| Compound | Space group | Functional | R2SCAN gap without the coupling [eV] |
|---|---|---|---|
| C5Mg10N7KS2 | P-1 | ML-r²SCAN | 2.14 |
| K2Na3LiBr6 | Immm | ML-r²SCAN | 5.00 |
| In2PbSe3 | P21/m | ML-r²SCAN | 0.73 |
| Lu2ZnTe4 | C2/m | ML-r²SCAN | 0.86 |
| FrInS2 | C2/c | ML-r²SCAN | 2.76 |
| AgMnSBr | Pmma | ML-r²SCAN | 1.89 |
| NaSi2AsSe6 | C2/c | ML-r²SCAN | 1.93 |
| BaRa5S6 | C2/m | ML-r²SCAN | 2.70 |
| Na2SrI4 | C2/m | ML-r²SCAN | 4.36 |
| Ga4SnTe7 | Pmn21 | ML-r²SCAN | 1.24 |
| Sr3(BO3)Sb | P63/mmc | ML-r²SCAN | 2.59 |
| C18H20N8O2Pd | P-1 | ML-r²SCAN | 2.67 |
| Na2MgP4O12 | P4/nbm | ML-r²SCAN | 6.26 |
| TlIn6SbO12 | C222 | ML-r²SCAN | 1.66 |
| Ag2ZnGeTe4 | I-4 | ML-r²SCAN | 0.38 |
| Na2Li2TiSe4 | Imm2 | ML-r²SCAN | 1.97 |